Estimates for ideal, clean interfaces

tetragonal ZrH2(101) on B2 YAg(100); estimated r2SCAN+rVV10; interface separation energy: 2.12 J/m²
monoclinic Ni3Sn4(100) on hexagonal Hf2S(0001); estimated r2SCAN+rVV10; interface separation energy: 3.59 J/m²
cubic HfRu(100) on trigonal Ta2C(0001); estimated r2SCAN+rVV10; interface separation energy: 5.74 J/m²
bcc Cr(100) on L-Mg2NF(001); estimated r2SCAN+rVV10 (remark: this method failed a lab check: work of separation); interface separation energy: 2.17 J/m²
hexagonal WB2(0001) on cubic LuPd(110); estimated r2SCAN+rVV10; interface separation energy: 3.62 J/m²
Hf(0001) on top of VSi2(11−21); estimated r2SCAN+rVV10 (remark: this method has passed no lab check, and failed one on pairs that react); work of interfacial separation per unit area: 4.15 J/m²
palmierite-type Ba3V2O8(0001) on tetragonal KAlF4(001); estimated r2SCAN+rVV10; interface separation energy: 0.56 J/m²
Ca(111) on InTaO4(010) (wolframite structure); estimated r2SCAN+rVV10 (remark: this method failed a lab check: a work of adhesion's change between two substrates); work of interfacial separation per unit area: 2.64 J/m²
Fm-3m Al(100) on P63/mmc TaS2(0001); estimated r2SCAN+rVV10; interface separation energy: 1.25 J/m²
Au(111) on top of brookite-structured TiO2(001); estimated r2SCAN+rVV10 (remark: this method failed a lab check: a work of adhesion's change between two substrates); work of interfacial separation per unit area: 0.64 J/m²
cementite-type Cr3C(001) on trigonal CaSb2O6(10-11); estimated r2SCAN+rVV10 (remark: this method failed a lab check: work of separation); interface separation energy: 3.36 J/m²
Ni(111) on top of rock salt-structured TaN(110); estimated r2SCAN+rVV10 (remark: this method has passed no lab check, and failed one on pairs that react); work of interfacial separation per unit area: 3.95 J/m²
cubic LuMg(100) on cubic BaF2(111); estimated r2SCAN+rVV10 (remark: this method failed a lab check: work of separation); interface separation energy: 1.13 J/m²
hexagonal Pt2B(0001) on rhombohedral CaPtF6(11-20); estimated r2SCAN+rVV10 (remark: this method failed a lab check: work of separation); interface separation energy: 0.92 J/m²
antiperovskite Ti3InN(100) on tetragonal CdSnP2(100); estimated r2SCAN+rVV10 (remark: this method failed a lab check: work of separation); interface separation energy: 2.51 J/m²
hexagonal AlN(0001)A on tetragonal HfO2(101); estimated r2SCAN+rVV10; interface separation energy: 2.43 J/m²
tetragonal CoGa3(001) on fcc Ag(100); estimated r2SCAN+rVV10; interface separation energy: 2.14 J/m²
P63/mmc CuS(0001) on P63/mmc Nd(0001); estimated r2SCAN+rVV10; interface separation energy: 4.42 J/m²
trigonal Pd3P2S8(0001) on trigonal Sm2O2S(0001); estimated r2SCAN+rVV10; interface separation energy: 0.26 J/m²
tetragonal Ba4Sb2O(001) on rhombohedral SnSb2Te4(0001); estimated r2SCAN+rVV10; interface separation energy: 0.51 J/m²
defect chalcopyrite ZnIn2Te4(100) on SiC(100) [F-43m]; estimated r2SCAN+rVV10; interface separation energy: 2.48 J/m²
CsCl-type TmTl(100) on tetragonal Dy2O2Te(101); estimated r2SCAN+rVV10 (remark: this method failed a lab check: work of separation); interface separation energy: 2.16 J/m²
monoclinic BiVO4(110) on hexagonal BN(0001); estimated r2SCAN+rVV10; interface separation energy: 0.34 J/m²
orthorhombic Ni3B(010) on hexagonal BaAgP(0001); estimated r2SCAN+rVV10 (remark: this method failed a lab check: work of separation); interface separation energy: 2.12 J/m²
AuCu3-type TmIn3(110) on cubic InSb(110); estimated r2SCAN+rVV10 (remark: this method failed a lab check: work of separation); interface separation energy: 1.38 J/m²
rock-salt TbTe(100) on hexagonal YCu5(0001); estimated r2SCAN+rVV10; interface separation energy: 1.6 J/m²
hexagonal VP(10-10) on PbFCl-type NdOCl(001); estimated r2SCAN+rVV10 (remark: this method failed a lab check: work of separation); interface separation energy: 0.29 J/m²
hexagonal TaSi2(10-10) on cubic LaCd(100); estimated r2SCAN+rVV10; interface separation energy: 3.15 J/m²
trigonal Co2AlSi2(0001) on tetragonal TaAs(103); estimated r2SCAN+rVV10; interface separation energy: 1.94 J/m²
1T-PdTe2(0001) on monoclinic Y2Si2O7(010); estimated r2SCAN+rVV10 (remark: this method failed a lab check: work of separation); interface separation energy: 0.52 J/m²
hexagonal AuSn(10-10) on rhombohedral KNdS2(0001); estimated r2SCAN+rVV10 (remark: this method failed a lab check: work of separation); interface separation energy: 0.44 J/m²
hexagonal Hf2S(10-10) on rock-salt MgO(100); estimated r2SCAN+rVV10 (remark: this method failed a lab check: work of separation); interface separation energy: 0.38 J/m²